Surrogate-model predictions for possibly hypothetical materials

We ran an ML model of a dielectric-dependent hybrid + SOC on the NaTa0.75Sb0.25O3/KTa0.75Sb0.25O3 heterojunction grown on KTaO3(001) (remark: this method failed a lab check) and found that its CBO (second layer relative to the first layer) is -0.3 eV.
We ran ML-r²SCAN+rVV10 on amorphous silicon yttrium aluminum oxide (Si0.66Y0.24Al0.1O1.83) (remark: a learned potential made the glass) and found that its Young's modulus of elasticity is 80 GPa.
We ran ML-r²SCAN+rVV10 on amorphous zirconium hafnium boron oxide (Zr0.4Hf0.33B0.27O1.865) (remark: a learned potential made the glass) and found that its density ρ is 6.2 g/cm3.
We ran ML-r2SCAN on titanium vanadium indium germanide (Ti6V2In3Ge) (R3m, rhombohedral) and found that its predicted band gap is 0.0 eV.
When the (001) surface of zinc monoantimonide (ZnSb) (Pbca, orthorhombic) (from the bulk band edges) is calculated with ML-HSE06, the IP is 4.5 eV.
When Nb3W intermetallic (Fm-3m, cubic) is calculated with ML-PBEsol, the ρ(300 K) is 10 μΩ·cm.
When C16H14S2 (P-1) is calculated with ML-r²SCAN+rVV10, the modulus of rigidity (G) is 5 GPa.
We ran ML-r2SCAN on amorphous Si-Nb-O (cation ratio Si:Nb = 91:9) (remark: a learned potential made the glass) and found that its static k value is 4.3.